Learned estimates of DFT results for real and hypothetical materials (not first-principles results):

ML-r2SCAN+U predicts that Ba12Ni11O33 (R32) has a Young's modulus of 121 GPa. ML-DFT (r2SCAN) gives Mg4Ca2InSi (P-6m2) a resistivity times mean free path along best axis of 19.3 ×10⁻¹⁶ Ω m². ML-DFT (r2SCAN) predicts that Rb3V2CdHg3N9O22 (R3) has a strongest infrared line of 1279 cm-1. ML-r2SCAN shifted to the HSE06 gap predicts that Li4CdZnSi4O12 (C2) has an efficiency of an ideal solar cell 0.5 μm thick by direct absorption of 0.0 %. ML-DFT (r2SCAN) gives Ge3IrPt4 (Pmma) a states at Fermi level of 0.285 per eV per atom. ML-DFT (r2SCAN) predicts that Zr2Al4IrRh (Cmcm) has an absorption of a small sphere in water (700 to 1350 nm) of 5.06 μm²/μm³. ML-r2SCAN+rVV10 gives CeCu3Ge3Te2O9 (P2_1/m) a vibrational free energy (600 K) of -80 meV/atom. ML-r2SCAN+rVV10 gives a neutral vacancy on the Ag sublattice in Na2AgAs (Cmcm) a change of the net moment by a vacancy of 0.957 μB. ML-r2SCAN+rVV10 predicts that Ia-3 In2O3(100) on Pnma SrY2O4(001) has an interface dipole of 0.86 eV. ML-r2SCAN with spin–orbit coupling gives BaThS3 (Pnma) a conduction spin splitting of 0.0 meV. ML-r2SCAN+rVV10 gives YTe2 (C2/m) a transverse sound speed of 1.93 km/s. ML-r2SCAN+rVV10 predicts that a Ti2AlN(0001)/PbBr2(001) stack has an interface dipole of 1.08 eV.